# Output of a DFT surrogate for possibly hypothetical materials

[ML-r²SCAN] hexagonal Cu [P6/mmm], single zinc impurity atom: impurity solution energy relative to its pure element = -0.2 eV